Calculated results with some random noise added

β-Ga2O3, F_O-O_i complex
functional: approximate HSE06
remark: the host may rearrange around F_O–O_i(+2); the host may rearrange around F_O–O_i(+1)
transition level above valence band (+2/+1): 1.01 eV

monoclinic ZrO2, Ga_Zr-Si_Zr complex
functional: approximate HSE06
remark: some electrons of Ga_Zr–Si_Zr(-3) may be the host's own; the host may rearrange around Ga_Zr–Si_Zr(-3)
thermodynamic charge transition level (-1/-3) from the valence band: 5.45 eV